1. ordered YIn₀.₅Ga₀.₅Cu₂ (Pmmm), (103) slab: ML-r2SCAN vacuum work function 3.63 eV
2. a-Ge₄As₂₄Se₇₂ (at.%): an ML model of a learned potential mass per unit volume 4.17 g/cc
3. molybdenum(IV) chloride (C2/m), (001) slab: ML-r2SCAN+rVV10 IP 6.83 eV
4. interface of Al₀.₂₅Ga₀.₇₅As₀.₆₂₅P₀.₃₇₅ with Ge₀.₉₃₇₅Sn₀.₀₆₂₅ on a (110) AlP substrate: ML-HSE06 + SOC (remark: this method failed a lab check) valence band discontinuity ΔEv (positive if higher in Al₀.₂₅Ga₀.₇₅As₀.₆₂₅P₀.₃₇₅) -1.18 eV
5. TaWSe₈S₈Br₁₂ (C2/m): ML-r2SCAN+rVV10 estimated Eg 0.82 eV
6. RbSr₁₀SbW₄O₂₅ (I4̄2m): ML-r2SCAN estimated Eg 3.30 eV
7. interface of Zn₀.₅₆₂₅Cd₀.₄₃₇₅Se with In₀.₆₈₇₅Al₀.₃₁₂₅As₀.₅₆₂₅P₀.₄₃₇₅ on a (110) GaAs substrate: ML-HSE06 + SOC (remark: this method failed a lab check) valence band discontinuity ΔEv (positive if higher in Zn₀.₅₆₂₅Cd₀.₄₃₇₅Se) -0.62 eV
8. gold in platinum at 400 K: ML-r2SCAN Gibbs free energy of grain boundary segregation -0.19 eV